At the ML-RPBE level, Cu3Pt(110) surface (Pm-3m) shows an adsorption energy of H by RPBE of -0.2 eV.
At the ML-RPBE level, Y2Pt7Sb12(21-31) surface (P-6) shows an adsorption energy of H by RPBE of -0.1 eV.
According to ML-RPBE, the (101) surface of Y2Mg7OsAu8Ga9 (Imm2) has an adsorption energy of S by RPBE of -1.6 eV.
At the ML-RPBE level, Mg3Ca(100) surface (Pmma) shows an adsorption energy of OH by RPBE of -1.9 eV.